Surrogate-model predictions

Formula & Symmetry & Case & Theory & Result \\
\hline
ZrO2 & P21/c & Zn interstitial in charge state +2, monoclinic & ML-estimated r2SCAN & hopping barrier for long-range diffusion 2.22 eV \\
Al2O3 & - & Ru(i) with charge +3, corundum & surrogate r2SCAN & migration energy 4.21 eV \\